MoMnInC [Fmm2, No. 42], C–Mo antisite pair, charge: 0; ML-r2SCAN meta-GGA; total energy change on exchanging the positions of two nearby atoms: 6.1 eV
Cu6Be17Ga [R3m, No. 160], Cu–Be antisite pair, charge: 0; ML-r2SCAN meta-GGA; total energy change on exchanging the positions of two nearby atoms: 0.0 eV
Sc5ON4 [R-3m], O and N on each other's sites, charge: 0; ML-r2SCAN meta-GGA; total energy change on exchanging the positions of two nearby atoms: 0.1 eV
TaNb3V8 [P3m1, No. 156], V–Ta antisite pair, charge: 0; ML-r2SCAN meta-GGA; total energy change on exchanging the positions of two nearby atoms: 0.1 eV
WCo9Al2 [P4/mmm, No. 123], Al–W antisite pair, charge: 0; ML-r2SCAN meta-GGA; total energy change on exchanging the positions of two nearby atoms: -0.3 eV
Mg2ThS4 [Fd-3m, No. 227], Mg–Th antisite pair, charge: 0; ML-r2SCAN meta-GGA; total energy change on exchanging the positions of two nearby atoms: 1.3 eV
Th3As4 [Pnma, No. 62], As–Th antisite pair, charge: 0; ML-r²SCAN+rVV10; total energy change on exchanging the positions of two nearby atoms: 5.1 eV
WAsS [P-3m1, No. 164], S–As antisite pair, charge: 0; ML-r²SCAN+rVV10; total energy change on exchanging the positions of two nearby atoms: 0.1 eV